Nb2SnMoO10 (C2/c) was studied in ML-DFT-r2SCAN, where its high-frequency dielectric constant equals 4.95.

GeC (F-43m) was studied in ML-HSEsol, where its estimated bandgap equals 2.48 eV.

Ca3ScZn3Ga3Sn (Cm) was studied in ML-DFT-r2SCAN, where its plasma frequency ωp equals 2.99 eV.

Eu3As2Se8 (R-3c) was studied in ML-r2SCAN+rVV10, where its elastic shear modulus equals 9.8 GPa.

Within ML-r2SCAN+rVV10 with HSE06 band edges, cubic GaAs (110) on a cubic VFeSb (110) substrate is found to have a VBM of the film relative to the substrate of -0.09 eV.

Within ML-HSE06 with spin–orbit coupling, the Ge0.5Si0.5/Al0.75In0.25P heterojunction, (001) orientation, at the in-plane lattice constant of InP (remark: this method failed a lab check) is found to have a CBM of the second layer relative to the first layer of 0.31 eV.

Within ML-r2SCAN+rVV10 with HSE06 band edges, the TiSi2 (021) [Cmcm]/cubic KZnF3 (100) contact (remark: this method failed a lab check) is found to have an n-type SBH of 2.66 eV.

Within ML-r2SCAN+D3, amorphous Si28S72 (remark: a learned potential made the glass) is found to have an energy of formation of -0.56 eV atom⁻¹.

SrLa3Ga3Fe3Ag (P-62m) was studied in ML-DFT-r2SCAN, where its elastic shear modulus equals 23.1 GPa.

amorphous S34Ge31Te22P13 was studied in ML-DFT-r2SCAN (remark: a learned potential made the glass), where its static relative permittivity equals 14.4.

bismuth yttrium sulfide (BiY3S6) (P2_1/m) was studied in ML-DFT-HSE06, where its formation energy per atom equals -1.83 eV atom⁻¹.

AgTiNbO5 (P-1) was studied in ML-r2SCAN+rVV10, where its electron effective mass equals 1.66 m₀.

Within ML-r2SCAN+rVV10, (C3AsSb3ClF7)(C3AsSb3F8)3(012) surface (P1) is found to have a surface energy σ of 0.15 J/m^2.

Within ML-DFT-r2SCAN, Mo3Be/a-HfO2, interfacial oxygen 4.5 nm⁻² (remark: a learned potential made the glass; this method failed a lab check) is found to have a gate electrode EWF of 4.21 eV.

Within ML-DFT-r2SCAN, intermetallic V2RhIr (Amm2) is found to have a formation energy per atom of -0.53 eV atom⁻¹.

Cu4Sn (I4/m) was studied in ML-DFT-r2SCAN, where its formation energy per atom equals 0.06 eV atom⁻¹.